Estimates, from a fitted model

ThHg₆N₄, ML-estimated atomic volume Ω: 18.1 Å³ per atom (RT)

The ML-estimated atomic volume of UGaN lies near 16.2 Å³ per atom.